Surrogate-model predictions

According to ML-predicted HSE06, the nearest-neighbour configuration of an interstitial H atom and Se on the O sublattice in monoclinic HfO2 (remark: shallow levels aren't counted) has an energy of the +1/-1 transition above the valence band top of 4.04 eV. According to ML-predicted HSE06, a single Mn atom replacing Al and one Y atom in place of a host Al atom side by side in α-Al2O3 has a binding energy (positive if they attract) (Fermi level at the conduction band's bottom) of 0.44 eV.